Surrogate-model predictions for possibly hypothetical materials (not simulated directly):

Formula	Space group	Method	CIELAB lightness L*
ScPdAgAl	F-43m	ML-DFT-r2SCAN	73.1
Sr2Cu6F5	I4/mmm	ML-DFT-r2SCAN	64.1
CuRh6Al	P4/mmm	ML-DFT-r2SCAN	88.4
YPd6Cu6	Immm	ML-DFT-r2SCAN	79.6
ScMg4Si2	P42/mnm	ML-DFT-r2SCAN	79.2
Sr5Al4Zn6In5Sn3Ir2	P1	ML-DFT-r2SCAN	80.9
AlFe3Pd3Pt7	Pmm2	ML-DFT-r2SCAN	83.7
Sc4Mn6Cu2NiPd14	I-4	ML-DFT-r2SCAN	78.1
Zr3Si	Pm-3n	ML-DFT-r2SCAN	80.3
Ba3Cu2Zn4	P-6m2	ML-DFT-r2SCAN	84.3
SrCu3B2	P6/mmm	ML-DFT-r2SCAN	75.4
Lu2Pd2Al	P4/mbm	ML-DFT-r2SCAN	78.3
Ca4PrZn2Sn3	P4/mbm	ML-DFT-r2SCAN	76.2
Zr2Ga3Rh	P63/mmc	ML-DFT-r2SCAN	76.3
Cd6NiGa2	P-62m	ML-DFT-r2SCAN	88.1
MgTiAl2Fe4Cu	Cmcm	ML-DFT-r2SCAN	78.1
GaB2Ru3Au3	Pca21	ML-DFT-r2SCAN	77.9
Cs8Ca2InCu4Sn3Pt	P1	ML-DFT-r2SCAN	68.7
rhombohedral La2Co7	-	ML-DFT-r2SCAN	80.5
Zr2Ir4MoGe3	P-4m2	ML-DFT-r2SCAN	77.0
LaMgBe3Sn2Rh6	Fdd2	ML-DFT-r2SCAN	77.2
RbMo3Se3	P63/m	ML-DFT-r2SCAN	67.3
Zr6Ru5Ni	Immm	ML-DFT-r2SCAN	75.2
Ta2Mn	Cmcm	ML-DFT-r2SCAN	81.5